Properties predicted by machine learning for real and hypothetical materials (not calculations).

According to ML-r2SCAN, amorphous Si71Al29 oxynitride with 78% N (remark: a learned potential made the glass) has a static dielectric constant of 9.
At the ML-r2SCAN level, amorphous Ge40As5Te55 (remark: a learned potential made the glass) shows a static dielectric constant of 29.
At the ML-r2SCAN level, amorphous zirconium lanthanum oxynitride (La/(Zr+La) = 0.44, N/(N+O) = 0.5) (remark: a learned potential made the glass) shows a static dielectric constant of 28.
According to ML-r2SCAN, amorphous Bi$_{0.4}$Ba$_{0.27}$Al$_{0.23}$Si$_{0.1}$O$_{1.42}$ (remark: a learned potential made the glass) has a static dielectric constant of 14.
At the ML-r2SCAN level, amorphous Y32Mg31Hf31In6 oxide (remark: a learned potential made the glass) shows a static dielectric constant of 17.
According to ML-r2SCAN, amorphous Ti$_{0.62}$Si$_{0.29}$La$_{0.09}$O$_{1.96}$ (remark: a learned potential made the glass) has a static dielectric constant of 17.
At the ML-r2SCAN level, amorphous Si$_{0.68}$W$_{0.23}$B$_{0.09}$O$_{2.19}$ (remark: a learned potential made the glass) shows a static dielectric constant of 4.9.
According to ML-r2SCAN, amorphous Te$_{0.63}$Pb$_{0.37}$O$_{1.63}$ (remark: a learned potential made the glass) has a static dielectric constant of 22.
At the ML-r2SCAN level, amorphous Se$_{0.8}$Ge$_{0.13}$In$_{0.07}$ (remark: a learned potential made the glass) shows a static dielectric constant of 10.
At the ML-r2SCAN level, amorphous Sn$_{0.47}$K$_{0.37}$Zr$_{0.16}$O$_{1.45}$ (remark: a learned potential made the glass) shows a static dielectric constant of 13.
At the ML-r2SCAN level, amorphous Si$_{0.6}$Al$_{0.31}$Mg$_{0.09}$O$_{1.75}$ (remark: a learned potential made the glass) shows a static dielectric constant of 5.3.
At the ML-r2SCAN level, amorphous Mg$_{0.97}$Pb$_{0.03}$O$_{x}$ (remark: a learned potential made the glass) shows a static dielectric constant of 10.
At the ML-r2SCAN level, amorphous Ge36P28Te22Se14 (remark: a learned potential made the glass) shows a static dielectric constant of 22.
According to ML-r2SCAN, amorphous Si$_{0.82}$K$_{0.18}$O$_{1.73}$ (remark: a learned potential made the glass) has a static dielectric constant of 4.9.
According to ML-r2SCAN, amorphous Si$_{0.61}$P$_{0.39}$O$_{2.2}$ (remark: a learned potential made the glass) has a static dielectric constant of 4.2.
At the ML-r2SCAN level, amorphous Se$_{0.58}$Te$_{0.27}$Ge$_{0.15}$ (remark: a learned potential made the glass) shows a static dielectric constant of 14.